{"compound": "W3MoO8", "space_group": "P-6m2", "system": "Mo and W on each other's sites, charge: 0", "method": "ML-r2SCAN+rVV10", "close anti-site pair energy [eV]": -0.2}
{"compound": "BiLi₆KO₆", "space_group": "R3̄m, rhombohedral", "system": "Li and K on each other's sites, charge: 0", "method": "ML-DFT (r2SCAN)", "close anti-site pair energy [eV]": 2.1}
{"compound": "Pt₂Fe₃Sc₂", "space_group": "Cmmm, orthorhombic", "system": "Fe and Sc on each other's sites, charge: 0", "method": "ML-DFT (r2SCAN)", "close anti-site pair energy [eV]": 1.4}
{"compound": "Ag₅Se₂S", "space_group": "Imm2, orthorhombic", "system": "S and Se on each other's sites, charge: 0", "method": "ML-DFT (r2SCAN)", "close anti-site pair energy [eV]": 0.0}
{"compound": "Bi₂Ag₂O₃", "space_group": "P1, triclinic", "system": "O and Ag on each other's sites, charge: 0", "method": "ML-DFT (r2SCAN)", "close anti-site pair energy [eV]": 1.6}
{"compound": "MoC", "space_group": "Fm3̄m, cubic", "system": "C and Mo on each other's sites, charge: 0", "method": "ML-DFT (r2SCAN)", "close anti-site pair energy [eV]": 8.8}
{"compound": "SiB3", "space_group": "Imma", "system": "B and Si on each other's sites, charge: 0", "method": "ML-DFT (r2SCAN)", "close anti-site pair energy [eV]": 1.1}
{"compound": "MnPtGe", "space_group": "Pnma", "system": "Mn and Pt on each other's sites, charge: 0", "method": "ML-DFT (r2SCAN)", "close anti-site pair energy [eV]": 0.9}
{"compound": "GaZn₂AgTe₄", "space_group": "I4̄2m, tetragonal", "system": "Ag and Zn on each other's sites, charge: 0", "method": "ML-r2SCAN+rVV10", "close anti-site pair energy [eV]": 0.2}
{"compound": "Sn₂Ni₃", "space_group": "R3̄m, rhombohedral", "system": "Ni and Sn on each other's sites, charge: 0", "method": "ML-DFT (r2SCAN)", "close anti-site pair energy [eV]": 2.2}
{"compound": "InMnSn₂", "space_group": "P1̄, triclinic", "system": "In and Mn on each other's sites, charge: 0", "method": "ML-DFT (r2SCAN)", "close anti-site pair energy [eV]": 0.6}
{"compound": "Si₂H₂Se₃", "space_group": "P6₁, hexagonal", "system": "H and Si on each other's sites, charge: 0", "method": "ML-r2SCAN+rVV10", "close anti-site pair energy [eV]": 2.4}
{"compound": "CrCo₂Si", "space_group": "Fm3̄m, cubic", "system": "Si and Co on each other's sites, charge: 0", "method": "ML-DFT (r2SCAN)", "close anti-site pair energy [eV]": 1.9}
{"compound": "Hg₂CdV₇Be₂₁S₃₁", "space_group": "Cmc2₁, orthorhombic", "system": "Be and V on each other's sites, charge: 0", "method": "ML-DFT (r2SCAN)", "close anti-site pair energy [eV]": 0.7}
{"compound": "Hf₇SiCs₅", "space_group": "Cmcm, orthorhombic", "system": "Hf and Si on each other's sites, charge: 0", "method": "ML-DFT (r2SCAN)", "close anti-site pair energy [eV]": 1.8}
{"compound": "InLu", "space_group": "Pm3̄m, cubic", "system": "In and Lu on each other's sites, charge: 0", "method": "ML-DFT (r2SCAN)", "close anti-site pair energy [eV]": 1.8}
{"compound": "La4MnAlN6", "space_group": "C2/c", "system": "Al and La on each other's sites, charge: 0", "method": "ML-DFT (r2SCAN)", "close anti-site pair energy [eV]": 3.3}
{"compound": "YLiF₄", "space_group": "I4₁/a, tetragonal", "system": "Y and Li on each other's sites, charge: 0", "method": "ML-DFT (r2SCAN)", "close anti-site pair energy [eV]": 2.6}
{"compound": "RhZr₃N", "space_group": "Cmcm, orthorhombic", "system": "Zr and Rh on each other's sites, charge: 0", "method": "ML-DFT (r2SCAN)", "close anti-site pair energy [eV]": 3.5}
{"compound": "CuLiSiS₃", "space_group": "Cc, monoclinic", "system": "Li and S on each other's sites, charge: 0", "method": "ML-r2SCAN+rVV10", "close anti-site pair energy [eV]": 3.4}
{"compound": "TiCr₂KSe₆", "space_group": "P3̄m1, trigonal", "system": "Cr and Ti on each other's sites, charge: 0", "method": "ML-r2SCAN+rVV10", "close anti-site pair energy [eV]": 0.0}
{"compound": "Ba3Zr2Sc4CuO14", "space_group": "Cc", "system": "Ba and Sc on each other's sites, charge: 0", "method": "ML-DFT (r2SCAN)", "close anti-site pair energy [eV]": 2.7}
{"compound": "Pt₂Ni₂Pd₃Ge₄", "space_group": "Immm, orthorhombic", "system": "Ni and Pt on each other's sites, charge: 0", "method": "ML-DFT (r2SCAN)", "close anti-site pair energy [eV]": 0.2}
{"compound": "Cr₃NaTe₃", "space_group": "P6₃/m, hexagonal", "system": "Na and Te on each other's sites, charge: 0", "method": "ML-DFT (r2SCAN)", "close anti-site pair energy [eV]": 3.4}
{"compound": "Cu₆Mn", "space_group": "Pca2₁, orthorhombic", "system": "Cu and Mn on each other's sites, charge: 0", "method": "ML-DFT (r2SCAN)", "close anti-site pair energy [eV]": -0.1}
{"compound": "Ga₃Ni₅Ba", "space_group": "Pmm2, orthorhombic", "system": "Ni and Ba on each other's sites, charge: 0", "method": "ML-DFT (r2SCAN)", "close anti-site pair energy [eV]": 3.8}
{"compound": "Ni2SiO4", "space_group": "Pnma", "system": "Ni and Si on each other's sites, charge: 0", "method": "ML-DFT (r2SCAN)", "close anti-site pair energy [eV]": 3.2}
{"compound": "SrCN2", "space_group": "R-3m", "system": "C and N on each other's sites, charge: 0", "method": "ML-DFT (r2SCAN)", "close anti-site pair energy [eV]": 3.1}
{"compound": "CaThP₈H₆Ru₃", "space_group": "Pmn2₁, orthorhombic", "system": "Ca and Ru on each other's sites, charge: 0", "method": "ML-DFT (r2SCAN)", "close anti-site pair energy [eV]": 4.4}
{"compound": "zincblende MgS", "system": "Mg and S on each other's sites, charge: 0", "method": "ML-r2SCAN+rVV10", "close anti-site pair energy [eV]": 9.2}
{"compound": "Mg₂Gd₂Ba₃SO₁₁", "space_group": "Cmc2₁, orthorhombic", "system": "Ba and Mg on each other's sites, charge: 0", "method": "ML-DFT (r2SCAN)", "close anti-site pair energy [eV]": 3.3}
{"compound": "Al4Zn3Ga2O12", "space_group": "Cmcm", "system": "Al and Zn on each other's sites, charge: 0", "method": "ML-DFT (r2SCAN)", "close anti-site pair energy [eV]": 0.4}